Al3RhO4F4 [C2/c]
functional: ML-r2SCAN meta-GGA
me*: 3 m_e

amorphous Si42In29B29 oxynitride with 24% N
functional: ML-r2SCAN+rVV10
remark: a learned potential made the glass
formation energy per atom (E_form): -2.1 eV/atom

cubic TiW(110) [bcc (110)]/cubic SnTe(100) stack
functional: ML-r2SCAN+rVV10 with HSE06 band edges
remark: this method failed a lab check
n-type Schottky barrier: 0.3 eV

Ti2V5Mo2 [C2/m]
functional: ML-HSE06 hybrid DFT
predicted electronic band gap: 0.0 eV

amorphous La64Si23Al9Sc4 oxide
functional: an ML model of a learned potential
mass per unit volume: 5.2 g/cm3

monoclinic Ir-Sn compound Ir2Sn3 [C2/c, no. 15], neutral Ir monovacancy (V_Ir), μ_Ir at the Ir-rich limit
functional: ML-r2SCAN meta-GGA
ΔEf: 1.3 eV

trigonal Li17Zr9C12N6 [P3m1, no. 156]
functional: ML-r2SCAN meta-GGA
predicted electronic band gap: 0.0 eV

orthorhombic CuInO(AsO4) [Pnnm, no. 58]
functional: ML-HSE06 hybrid DFT
predicted electronic band gap: 3.6 eV